* CaGe2 contact to N-terminated diamond(001): ML-r2SCAN energy per unit interface area 2.12 J m⁻²
* RhGe contact to ZnTe(110): ML-r2SCAN energy per unit interface area 1.10 J m⁻²
* HfGa2 contact to α-Ga2O3(0001): ML-r2SCAN energy per unit interface area -1.16 J m⁻²
* Zr2Si contact to SiGe(001): ML-r2SCAN energy per unit interface area 0.68 J m⁻²
* TiN contact to 4H-SiC(000-1): ML-r2SCAN energy per unit interface area 1.19 J m⁻²
* IrTe2 contact to InAs(001): ML-r2SCAN energy per unit interface area 0.66 J m⁻²
* Be on BAs(110): ML-r2SCAN energy per unit interface area 1.92 J m⁻²
* Hf on 4H-SiC(0001): ML-r2SCAN energy per unit interface area -0.34 J m⁻²
* RhIn on diamond(001): ML-r2SCAN energy per unit interface area 4.43 J m⁻²
* Ti2In5 on β-Ga2O3(001): ML-r2SCAN energy per unit interface area -0.52 J m⁻²
* NiAs contact to In2AsP(110): ML-r2SCAN energy per unit interface area 0.79 J m⁻²
* PdIn on AlSb(001): ML-r2SCAN energy per unit interface area 0.44 J m⁻²
* ScSn2 on Ge(110): ML-r2SCAN energy per unit interface area 0.28 J m⁻²
* Mo3Si on AlN(0001): ML-r2SCAN energy per unit interface area 2.63 J m⁻²
* HfSi2 on BeTe(001): ML-r2SCAN energy per unit interface area 0.47 J m⁻²
* HfB2 on AlGaN2(000-1): ML-r2SCAN energy per unit interface area 0.10 J m⁻²
* IrSn on Ge(001): ML-r2SCAN energy per unit interface area 0.58 J m⁻²
* α-FeSi2 contact to ZnO(0001): ML-r2SCAN energy per unit interface area -2.08 J m⁻²
* YGa2 contact to 4H-SiC(0001): ML-r2SCAN energy per unit interface area 1.72 J m⁻²
* Cr3Ge contact to AlGaAs2(110): ML-r2SCAN energy per unit interface area 1.81 J m⁻²
* CoGa3 contact to Ga2AsP(001): ML-r2SCAN energy per unit interface area 0.92 J m⁻²
* YNi contact to AlN(10-10): ML-r2SCAN energy per unit interface area 1.21 J m⁻²
* CuAl contact to InP(001): ML-r2SCAN energy per unit interface area 0.87 J m⁻²
* VGe2 on InAlP2(001): ML-r2SCAN energy per unit interface area 1.00 J m⁻²